Learned estimates of DFT results (not simulated directly):

ML-r2SCAN meta-GGA run on niobium in aluminum at 850 K finished: grain boundary segregation free energy = -0.36 eV
ML-r2SCAN meta-GGA run on indium in palladium at 750 K finished: grain boundary segregation free energy = -0.09 eV
ML-r2SCAN meta-GGA run on germanium in copper at 900 K finished: grain boundary segregation free energy = -0.37 eV
ML-r2SCAN meta-GGA run on tellurium in palladium at 750 K finished: grain boundary segregation free energy = -0.51 eV
ML-r2SCAN meta-GGA run on arsenic in gold at 800 K finished: grain boundary segregation free energy = -0.38 eV
ML-r2SCAN meta-GGA run on Ge in Cu at 800 K finished: grain boundary segregation free energy = -0.38 eV
ML-r2SCAN meta-GGA run on beryllium in nickel at 550 K finished: grain boundary segregation free energy = -0.39 eV
ML-r2SCAN meta-GGA run on yttrium in platinum at 600 K finished: grain boundary segregation free energy = -0.72 eV
ML-r2SCAN meta-GGA run on phosphorus in ruthenium at 850 K finished: grain boundary segregation free energy = -1.39 eV
ML-r2SCAN meta-GGA run on Be in Ti at 550 K finished: grain boundary segregation free energy = -0.39 eV
ML-r2SCAN meta-GGA run on potassium in silver at 650 K finished: grain boundary segregation free energy = -0.81 eV
ML-r2SCAN meta-GGA run on sodium in aluminum at 550 K finished: grain boundary segregation free energy = -0.81 eV
ML-r2SCAN meta-GGA run on gold in nickel at 550 K finished: grain boundary segregation free energy = -0.61 eV
ML-r2SCAN meta-GGA run on barium in palladium at 500 K finished: grain boundary segregation free energy = -1.47 eV
ML-r2SCAN meta-GGA run on hydrogen in silver at 550 K finished: grain boundary segregation free energy = 0.00 eV
ML-r2SCAN meta-GGA run on manganese in aluminum at 500 K finished: grain boundary segregation free energy = -0.10 eV
ML-r2SCAN meta-GGA run on carbon in platinum at 550 K finished: grain boundary segregation free energy = -0.36 eV
ML-r2SCAN meta-GGA run on hafnium in silver at 550 K finished: grain boundary segregation free energy = -0.10 eV
ML-r2SCAN meta-GGA run on potassium in rhodium at 450 K finished: grain boundary segregation free energy = -1.76 eV
ML-r2SCAN meta-GGA run on arsenic in cobalt at 550 K finished: grain boundary segregation free energy = -0.58 eV
ML-r2SCAN meta-GGA run on hafnium in platinum at 450 K finished: grain boundary segregation free energy = -0.09 eV
ML-r2SCAN meta-GGA run on I solute in hcp Co at 450 K finished: grain boundary segregation free energy = -1.18 eV
ML-r2SCAN meta-GGA run on boron in iridium at 600 K finished: grain boundary segregation free energy = -1.67 eV
ML-r2SCAN meta-GGA run on Zr in Co at 550 K finished: grain boundary segregation free energy = -1.00 eV